Calculated results with some random noise added

When the F_C substitutional defect in the first coordination shell of Ga substituting for Si in 4H-SiC is calculated with approximate HSE06, the complex binding energy for total charge +2 is 2.48 eV.
We ran approximate HSE06 on C on O's site next to La on Zr's site in m-ZrO2 and found that its transition level below conduction band (+3/0) is 2.24 eV.
When a nearest-neighbor pair of a Cu interstitial and Hf on the Si site in α-quartz SiO2 is calculated with approximate HSE06 (remark: the host may rearrange around Hf_Si–Cu_i(-1)), the (+1/-1) level measured from the valence band maximum is 5.13 eV.
When Mg occupying one Hf site paired with La occupying one Hf site at nearest-neighbour distance in monoclinic HfO2 (P21/c) is calculated with approximate HSE06 (remark: the host may rearrange around La_Hf–Mg_Hf(0); the host may rearrange around La_Hf–Mg_Hf(-1)), the ε(0/-1) above the valence band maximum is 1.1 eV.